Machine-learning estimates, not calculations

Calculations on I41/amd ZrSiO4(100) on P63/m Si3N4(11-20) with ML-predicted r2SCAN+rVV10 yield a work of separation of 1.38 J/m².

With ML-predicted r2SCAN+rVV10, we obtain for R-3m Y2C(0001) on F-43m SiC(110) (remark: this method failed a lab check: work of separation) a work of separation of 3.36 J/m².

Calculations on FeRh(110) (Pm3̄m) on a Pt₅Se₄(001) (P2₁/c) substrate with ML-predicted r2SCAN+rVV10 yield a work of separation of 2.22 J/m².

Calculations on MgI₂(0001) (P3̄m1) on an AlSb(111)B (F4̄3m) substrate with ML-predicted r2SCAN+rVV10 yield a work of separation of 0.2 J/m².